Surrogate-model predictions

1. HfO2 (space group Pca21), Be on Hf's site next to interstitial Li: estimated DFT-HSE06 E_b ((Be_Hf–Li_i)^{2+} from Be_Hf^{1+} + Li_i^{1+}, positive = bound) 1 eV